Q: What does ML-r2SCAN+rVV10 with HSE06 band edges give for Pnma PtGe(011) on Fm-3m Na2S(111) (remark: this method failed a lab check)?
A: The Schottky barrier Φp is 2.23 eV.

Q: What does ML-r2SCAN give for cobalt sulfoantimonide (CoSbS) (P2_13) (at a temperature of 300 K)?
A: The percentage share of four-phonon interactions in the scattering of heat-conducting phonons is 2.64.

Task: estimate the ML-r2SCAN result for Ni6AlZr12Hf2Ho6 (Immm) (remark: 4f moments left out).
Answer: logarithmic volume derivative of the magnetic moment 4.29

Q: What does ML-r2SCAN+rVV10 give for B4Sb2Se2O7 (P-1)?
A: The E_coh with spin-orbit coupling is 5.63 eV per atom.